Properties predicted by machine learning (not simulated directly).

crystal	symmetry	theory	Δn (long-wavelength limit)
BaSrSn2S4	P2/m	ML-r2SCAN+rVV10 shifted to the HSE06 gap	0.03